Surrogate-model predictions (not calculations)

We ran ML-r2SCAN with HSE06 band edges on F on S's site in PtS [P42/m] (remark: further charges may be stable) and found that its (0/+) CTL above the VBM is 1.16 eV.

When C<sub>8</sub>H<sub>5</sub>CuN<sub>2</sub>O<sub>2</sub> [P-1] is calculated with ML-r2SCAN+rVV10, the m<sub>h</sub>* is 7.8 m_e.